# Approximate values from a learned model for materials that may not exist (not simulated directly)

## monoclinic Li2Cr2O7 [C2/c, monoclinic]
ML-DFT (r2SCAN) results
predicted direct band gap: 2.8 eV

## Ta3F7Br [Cm]
ML-r2SCAN+rVV10 results
predicted direct band gap: 1.0 eV

## rhombohedral La6TeO12 [R-3, rhombohedral]
ML-hybrid DFT (HSE06) results
predicted direct band gap: 4.7 eV

## HfFe2O3 [P-6]
ML-r2SCAN+U results
predicted direct band gap: 1.1 eV

## monoclinic MgSc2HfTe6 [C2/m, monoclinic]
ML-HSE06+D3 results
predicted direct band gap: 1.4 eV

## tetragonal NaCe5S8 [P-42m, tetragonal]
ML-DFT (r2SCAN) results
predicted direct band gap: 0.3 eV

## tetragonal SrBO3 [P422, tetragonal]
ML-DFT (r2SCAN) results
predicted direct band gap: 3.4 eV

## triclinic Na3MgSnSb3F24 [P-1, triclinic]
ML-DFT (r2SCAN) results
predicted direct band gap: 5.5 eV

## tetragonal RaSrAsCl [P4mm, tetragonal]
ML-hybrid DFT (HSE06) results
predicted direct band gap: 1.8 eV

## monoclinic Li2ZnGeO4 [Pc, monoclinic]
ML-DFT (r2SCAN) results
predicted direct band gap: 3.9 eV

## triclinic Cr4P4O13 [P-1, triclinic]
ML-r2SCAN+U results
predicted direct band gap: 1.9 eV

## monoclinic K2PaCr6Ni5S16 [C2/m, monoclinic]
ML-hybrid DFT (HSE06) results
predicted direct band gap: 1.3 eV